In4SnSe4 (Cmcm), (110) surface; ML-r2SCAN+rVV10; ionization potential (IP) 5.3 eV
amorphous 85.7TeO<sub>2</sub>-14.3P<sub>2</sub>O<sub>5</sub> (mol%); ML-r2SCAN+rVV10 (remark: a learned potential made the glass); density ρ 5.0 g/cm³
SnAu<sub>2</sub>S<sub>2</sub> (I4<sub>1</sub>/amd, No. 141); ML-HSE; predicted E<sub>g</sub> 1.1 eV
BaLa<sub>2</sub>In<sub>2</sub>S<sub>7</sub> (Pbam, No. 55); ML-HSE; predicted E<sub>g</sub> 2.0 eV
TeSe<sub>2</sub> (R-3m, No. 166), Co<sub>i</sub>, at the defect's most favorable μ limit; ML-r2SCAN+rVV10 with HSE06 band edges (remark: further charges may be stable); formation energy (E<sub>F</sub> = E<sub>g</sub>/2) 0.6 eV
Al<sub>0.5</sub>Ga<sub>0.5</sub>As/In<sub>0.125</sub>Al<sub>0.8125</sub>Ga<sub>0.0625</sub>P heterojunction, coherently strained to (001)-oriented InP; ML-HSE06 with spin–orbit coupling (remark: this method failed a lab check); valence band step from In<sub>0.125</sub>Al<sub>0.8125</sub>Ga<sub>0.0625</sub>P to Al<sub>0.5</sub>Ga<sub>0.5</sub>As 0.4 eV
Y<sub>4</sub>MgTa<sub>5</sub>Pd<sub>3</sub>Se<sub>6</sub> (Imma, No. 74); ML-r²SCAN; G 47 GPa
RbTl2BrF2 (P21/m); ML-r2SCAN+rVV10; conduction-band effective mass 0.7 m_e
cubic GaN (110) with a trigonal TiTe<sub>2</sub> (0001) overlayer; ML-r2SCAN+rVV10 with HSE06 band edges (remark: this method failed a lab check); n-type SBH 1.6 eV
amorphous C77Ta14B9; ML-r²SCAN (remark: a learned potential made the glass); E<sub>form</sub> 0.2 eV per atom
Ge<sub>3</sub>SiTe<sub>6</sub> (P1, No. 1); ML-r2SCAN+rVV10; hole effective mass m<sub>h</sub>* 1.1 m_e
amorphous 41.9SnO<sub>2</sub>-38.3ZnO-16.2In<sub>2</sub>O<sub>3</sub>-3.6Al<sub>2</sub>O<sub>3</sub> (mol%); ML-r2SCAN+rVV10 (remark: a learned potential made the glass); E<sub>form</sub> -1.8 eV per atom